Machine-learning estimates for real and hypothetical materials (not calculations).

According to ML-r2SCAN, the amorphous SiO2/HfO2 interface modified by an oxide layer of 75 at.% Ca and 25 at.% Li on a cation basis (remark: a learned potential made the glass; this method failed a lab check; the HfO2 is largely crystalline) has a threshold voltage shift ΔV_th of -0.874 V.
According to ML-r2SCAN, WO_x-inserted amorphous SiO2/HfO2 at a cation dose of 10.9×10¹⁴ cm⁻² (remark: a learned potential made the glass; this method failed a lab check; the HfO2 is largely crystalline) has a threshold voltage shift ΔV_th of -0.222 V.
According to ML-r2SCAN, amorphous SiO2/HfO2 with an oxide layer of Ti, at 10.9×10¹⁴ cations/cm² (remark: a learned potential made the glass; this method failed a lab check; the HfO2 is largely crystalline) has a threshold voltage shift ΔV_th of -0.090 V.
At the ML-r2SCAN level, the amorphous SiO2/HfO2 interface modified by an oxide layer of 75 at.% Be and 25 at.% Tb on a cation basis (remark: a learned potential made the glass; this method failed a lab check; the HfO2 is largely crystalline) shows a threshold voltage shift ΔV_th of -0.086 V.
According to ML-r2SCAN, the a-SiO2/a-HfO2 heterostructure with a ternary oxide interlayer of 50 cation% C and 50 cation% P at a cation sheet density of 3.6×10¹⁴ cm⁻² (remark: a learned potential made the glass; this method failed a lab check; the HfO2 is largely crystalline) has a threshold voltage shift ΔV_th of -0.577 V.
At the ML-r2SCAN level, the amorphous SiO2/HfO2 interface modified by an oxide layer of 75 at.% W and 25 at.% P on a cation basis (remark: a learned potential made the glass; this method failed a lab check; the HfO2 is largely crystalline) shows a threshold voltage shift ΔV_th of -0.269 V.
According to ML-r2SCAN, the amorphous SiO2/HfO2 interface modified by an oxide layer of 75 at.% Sn and 25 at.% Tl on a cation basis (remark: a learned potential made the glass; this method failed a lab check; the HfO2 is largely crystalline) has a threshold voltage shift ΔV_th of -0.335 V.
At the ML-r2SCAN level, ThO_x-inserted amorphous SiO2/HfO2 at a cation dose of 10.9×10¹⁴ cm⁻² (remark: a learned potential made the glass; this method failed a lab check; the HfO2 is largely crystalline) shows a threshold voltage shift ΔV_th of -0.413 V.
According to ML-r2SCAN, the amorphous SiO2/HfO2 interface modified by an oxide layer of 50 at.% Mo and 50 at.% Pm on a cation basis (remark: a learned potential made the glass; this method failed a lab check; the HfO2 is largely crystalline) has a threshold voltage shift ΔV_th of -0.354 V.
According to ML-r2SCAN, the amorphous SiO2/HfO2 interface modified by an oxide layer of 75 at.% Ba and 25 at.% Li on a cation basis (remark: a learned potential made the glass; this method failed a lab check; the HfO2 is largely crystalline) has a threshold voltage shift ΔV_th of -1.304 V.
At the ML-r2SCAN level, the amorphous SiO2/HfO2 interface modified by an oxide layer of 50 at.% B and 50 at.% Ra on a cation basis (remark: a learned potential made the glass; this method failed a lab check; the HfO2 is largely crystalline) shows a threshold voltage shift ΔV_th of -0.931 V.
At the ML-r2SCAN level, the amorphous SiO2/HfO2 interface modified by an oxide layer of 75 at.% Hg and 25 at.% Dy on a cation basis (remark: a learned potential made the glass; this method failed a lab check; the HfO2 is largely crystalline) shows a threshold voltage shift ΔV_th of -0.703 V.
At the ML-r2SCAN level, the a-SiO2/a-HfO2 heterostructure with a ternary oxide interlayer of 50 cation% Al and 50 cation% Zr at a cation sheet density of 3.6×10¹⁴ cm⁻² (remark: a learned potential made the glass; this method failed a lab check; the HfO2 is largely crystalline) shows a threshold voltage shift ΔV_th of 0.038 V.
At the ML-r2SCAN level, amorphous SiO2/HfO2 with an oxide layer of 75% Ag and 25% Gd (remark: a learned potential made the glass; this method failed a lab check; the HfO2 is largely crystalline) shows a threshold voltage shift ΔV_th of -0.887 V.
According to ML-r2SCAN, the amorphous SiO2/HfO2 interface modified by an oxide layer of 75 at.% Ce and 25 at.% Ti on a cation basis (remark: a learned potential made the glass; this method failed a lab check; the HfO2 is largely crystalline) has a threshold voltage shift ΔV_th of -0.449 V.
At the ML-r2SCAN level, amorphous SiO2/HfO2 with an oxide layer of 75% Sc and 25% Rb (remark: a learned potential made the glass; this method failed a lab check; the HfO2 is largely crystalline) shows a threshold voltage shift ΔV_th of -0.677 V.
At the ML-r2SCAN level, amorphous SiO2/HfO2 with an oxide layer of 75% Ra and 25% Ba (remark: a learned potential made the glass; this method failed a lab check; the HfO2 is largely crystalline) shows a threshold voltage shift ΔV_th of -1.224 V.
According to ML-r2SCAN, the amorphous SiO2/HfO2 interface modified by an oxide layer of 50 at.% Lu and 50 at.% Mg on a cation basis (remark: a learned potential made the glass; this method failed a lab check; the HfO2 is largely crystalline) has a threshold voltage shift ΔV_th of -0.292 V.
According to ML-r2SCAN, the amorphous SiO2/HfO2 interface modified by an oxide layer of 50 at.% La and 50 at.% V on a cation basis (remark: a learned potential made the glass; this method failed a lab check; the HfO2 is largely crystalline) has a threshold voltage shift ΔV_th of -0.386 V.
According to ML-r2SCAN, the amorphous SiO2/HfO2 interface modified by an oxide layer of 75 at.% Tm and 25 at.% Nb on a cation basis (remark: a learned potential made the glass; this method failed a lab check; the HfO2 is largely crystalline) has a threshold voltage shift ΔV_th of -0.137 V.
At the ML-r2SCAN level, the amorphous SiO2/HfO2 interface modified by an oxide layer of 75 at.% Al and 25 at.% Na on a cation basis (remark: a learned potential made the glass; this method failed a lab check; the HfO2 is largely crystalline) shows a threshold voltage shift ΔV_th of -0.460 V.
At the ML-r2SCAN level, the amorphous SiO2/HfO2 interface modified by an oxide layer of 50 at.% Pb and 50 at.% Na on a cation basis (remark: a learned potential made the glass; this method failed a lab check; the HfO2 is largely crystalline) shows a threshold voltage shift ΔV_th of -1.308 V.
According to ML-r2SCAN, the amorphous SiO2/HfO2 interface modified by an oxide layer of 75 at.% In and 25 at.% W on a cation basis (remark: a learned potential made the glass; this method failed a lab check; the HfO2 is largely crystalline) has a threshold voltage shift ΔV_th of -0.166 V.
According to ML-r2SCAN, the amorphous SiO2/HfO2 interface modified by an oxide layer of 75 at.% Ge and 25 at.% Rb on a cation basis (remark: a learned potential made the glass; this method failed a lab check; the HfO2 is largely crystalline) has a threshold voltage shift ΔV_th of -0.700 V.
According to ML-r2SCAN, the amorphous SiO2/HfO2 interface modified by an oxide layer of 75 at.% Ga and 25 at.% Be on a cation basis (remark: a learned potential made the glass; this method failed a lab check; the HfO2 is largely crystalline) has a threshold voltage shift ΔV_th of 0.131 V.
According to ML-r2SCAN, amorphous SiO2/HfO2 with an oxide layer of 75% Po and 25% Tc (remark: a learned potential made the glass; this method failed a lab check; the HfO2 is largely crystalline) has a threshold voltage shift ΔV_th of -0.753 V.
According to ML-r2SCAN, amorphous SiO2/HfO2 with an oxide layer of 75% V and 25% Tb (remark: a learned potential made the glass; this method failed a lab check; the HfO2 is largely crystalline) has a threshold voltage shift ΔV_th of -0.222 V.
According to ML-r2SCAN, the amorphous SiO2/HfO2 interface modified by an oxide layer of 50 at.% Ac and 50 at.% Ta on a cation basis (remark: a learned potential made the glass; this method failed a lab check; the HfO2 is largely crystalline) has a threshold voltage shift ΔV_th of -0.376 V.
At the ML-r2SCAN level, amorphous SiO2/HfO2 with an oxide layer of 75% Zr and 25% Y (remark: a learned potential made the glass; this method failed a lab check; the HfO2 is largely crystalline) shows a threshold voltage shift ΔV_th of -0.152 V.
According to ML-r2SCAN, amorphous SiO2/HfO2 with an oxide layer of Gd, at 10.9×10¹⁴ cations/cm² (remark: a learned potential made the glass; this method failed a lab check; the HfO2 is largely crystalline) has a threshold voltage shift ΔV_th of -0.446 V.
At the ML-r2SCAN level, the amorphous SiO2/HfO2 interface modified by an oxide layer of 75 at.% W and 25 at.% Sn on a cation basis (remark: a learned potential made the glass; this method failed a lab check; the HfO2 is largely crystalline) shows a threshold voltage shift ΔV_th of -0.245 V.